Crystal & Space group & Case & Theory & Remark & Result \\
\hline
tetragonal ScZnIn$_{2}$ & P4/mmm, No. 123 & - & ML-r2SCAN+rVV10 & - & incompressibility 78 GPa \\
HgZrTa2O8 & C2/c & (010) surface & ML-r²SCAN & - & ionisation energy 7.71 eV \\
cubic KCaH$_{3}$ & Pm$\bar{3}$m, No. 221 & - & ML-r²SCAN & - & electron effective mass 0.57 mₑ \\
amorphous Al42B31Si27 oxide & - & - & ML-r2SCAN+rVV10 & a learned potential made the glass & mass per unit volume 2.40 g cm⁻³ \\